| Crystal | Space group | Case | Functional | Remark | Result |
|---|---|---|---|---|---|
| (001)-oriented Se2GeSb surface | Pmma, No. 51 | - | ML-BEEF-vdW, on RPBE's structures | - | adsorption energy of CO by BEEF-vdW -0.05 eV |
| Pd5In2Bi | I4/mmm, No. 139 | - | ML-r²SCAN | - | estimated band gap 0.00 eV |
| silver (001)/tantalum(V) nitride (110) interface | - | - | ML-r²SCAN+rVV10 with HSE06 band edges | - | electron barrier 0.29 eV |
| crystalline HfCuC2 on amorphous ZrO2 with 4.5 O/nm² between them | - | - | ML-r²SCAN | a learned potential made the glass; this method failed a lab check | effective work function 3.73 eV |
| stack with a mixed oxide of neodymium (50%) and vanadium (50%) between amorphous SiO2 and amorphous HfO2 | - | - | ML-r²SCAN | a learned potential made the glass; this method failed a lab check; the HfO2 is largely crystalline | threshold shift -0.335 V |
| ErGe2ScO5 | Cmc21, No. 36 | - | ML-r²SCAN+U | 4f levels left out | estimated band gap 2.22 eV |
| Sc2Bi4Te5S4 | P-1, No. 2 | - | ML-HSE06 | - | estimated band gap 1.13 eV |
| vanadium diselenide/germanium monosulfide monolayer | - | - | ML-r²SCAN+rVV10 with HSE06 band edges | this method failed a lab check | electron barrier 1.90 eV |
| amorphous SiO2/HfO2 with an oxide layer of Bi, at 3.6×10¹⁴ cations/cm² | - | - | ML-r²SCAN | a learned potential made the glass; this method failed a lab check; the HfO2 is largely crystalline | threshold shift -0.719 V |
| iron (110)/lanthanum aluminate (10−10) interface | - | - | ML-r²SCAN+rVV10 with HSE06 band edges | - | electron barrier 1.67 eV |
| SmCuGa | Cm, No. 8 | - | ML-r²SCAN | - | formation energy -0.53 eV per atom |
| Cs2Ce2Tl2Ag2P2S11 | C2, No. 5 | - | ML-HSE06 | - | electronic permittivity 4.87 |
| amorphous Ti48As34Tl18 oxynitride with 31% N | - | - | an ML model of a learned potential | - | density 4.67 g/cm³ |
| TbPrBi4I2O8 | P4/mmm, No. 123 | substitutional Te on the Bi site | ML-HSE06 | further charges may be stable; 4f levels left out | transition level above valence band (+1/0) 1.60 eV |
| Eu(OH)Br | I23, No. 197 | - | ML-r²SCAN+rVV10 | without LO-TO splitting | highest zone-center phonon 2873 cm⁻¹ |
| iridium ditelluride in contact with InGaAs2 (110) | - | - | ML-r²SCAN | - | interface energy 0.53 J/m² |
| MgGa2SiO6 | P21/c, No. 14 | - | ML-r²SCAN | - | bulk modulus 183 GPa |
| Ni5(SeO3)4Br2 | P-1, No. 2 | - | ML-r²SCAN+U | - | shear modulus 29.9 GPa |
| C4H2F2N2O3 | P212121, No. 19 | - | ML-r²SCAN+rVV10 and HSE06 | - | electronic permittivity 2.44 |
| RhIrZn2 | Cm, No. 8 | - | ML-r²SCAN | - | shear modulus 78 GPa |
| europium disilicide in contact with silicon (111), with As segregated at the interface | - | - | ML-r²SCAN | - | interface energy 0.37 J/m² |
| Ge/Al0.8125Ga0.1875As0.125P0.875 on Si0.5Ge0.5(001) | - | - | ML-HSE06 + spin-orbit coupling | this method failed a lab check | hole barrier from the first layer into the second 1.51 eV |
| LaMoN3 | R-3, No. 148 | - | ML-HSE06 | - | estimated band gap 2.36 eV |
| Be3N2 | Pbcn, No. 60 | - | ML-r²SCAN | - | electronic permittivity by r2SCAN 4.56 |
| Mg2Ir3Si | R-3m, No. 166 | neutral vacant Ir site, Ir-rich growth conditions | ML-r²SCAN | - | formation energy 1.58 eV |
| amorphous 31.6La2O3·43.4SiO2·25TiO2 | - | - | an ML model of a learned potential | - | density 4.79 g/cm³ |
| ScPSe3S | P-1, No. 2 | substitutional N on the S site, at the chemical potential limit most favorable to the defect | ML-r²SCAN+rVV10 with HSE06 band edges | further charges may be stable | formation energy with Fermi level in mid gap 1.58 eV |
| KSn | I41/acd | - | ML-r²SCAN | - | mean lattice thermal conductivity with one isotope of each element at 300 K by the Boltzmann equation in r2SCAN 0.37 W/(m K) |
| Zn64Ge4As32 amorphous alloy | - | - | ML-r²SCAN with HSE06's shift | a learned potential made the glass; this method failed a lab check | estimated Tauc gap 1.22 eV |
| Ra7SrO16 | P4332 | - | ML-r²SCAN | - | formation energy -1.96 eV per atom |
| Sr2LuGaO6 | Cmcm, No. 63 | - | ML-r²SCAN | - | estimated band gap 2.68 eV |
| crystalline Ni3Ti/amorphous zirconia, with 2 O/nm² at the interface | - | - | ML-r²SCAN | a learned potential made the glass | unrelaxed work of separation 3.93 J/m² |